Machine-learning estimates, not calculations

Within ML-predicted HSE06, the Cl_C-Ti_Si complex in 3C-SiC is found to have a binding energy at E_F = the conduction band's bottom of 0.92 eV.

Within estimated HSE06, one Si atom in place of a host N atom as a nearest neighbour of one Lu atom in place of a host Ga atom in wurtzite GaN (space group P63mc) is found to have a complex binding energy, Lu_Ga(0) + Si_N(+5) → Lu_Ga–Si_N(+5) of 0.95 eV.

The first-neighbour pair formed by S on the N sublattice and one Fe atom in place of a host Al atom in wurtzite AlN (space group P63mc) was studied in ML-predicted HSE06, where its binding energy of the complex formed via Fe_Al(-1) + S_N(+1) → Fe_Al–S_N(0) equals 1.2 eV.

Within ML-predicted HSE06, a nearest-neighbor pair of a vacant Si site and Al substituting for Si in Si-I is found to have an energy released by the reaction Al_Si(-1) + v_Si(+2) → Al_Si–v_Si(+1) of 1.73 eV.